Learned estimates of DFT results for materials that may not exist:

ML-DFT (r2SCAN) predicts that Ti8Mn3Co14Cu7Rh4 [P4/mmm, #123] has a predicted band gap of 0.00 eV.
ML-r2SCANh gives Mg6Zn6Sn3Ge3Sb12N4 [R3, #146] a static dielectric constant of 17.5.
ML-DFT (r2SCAN) gives SiGe7Pb8O32 [Pmc21, #26] a hole mass of 3.7 m_e.
ML-r2SCAN with hybrid band edges gives a-Ti0.9Mg0.1O1.9 on InGaAs2 (remark: a learned potential made the glass; this method failed a lab check) an electron barrier of 1.49 eV.
ML-DFT (r2SCAN) gives the Y3Rh (112) surface [Cmcm, #63] an adsorption energy of OH by r2SCAN of -2.86 eV.
ML-r2SCAN+rVV10 gives ML BiOCl on an AuAl2(111) electrode a unrelaxed work of separation of 0.35 J/m².
ML-DFT (r2SCAN) predicts that the O2NiPd3 (10-11) surface [P-62m, #189] has a work function of 5.03 eV.
ML-DFT (r2SCAN) predicts that a-Zr0.73W0.27O2.27 (remark: a learned potential made the glass) has a static dielectric constant of 19.1.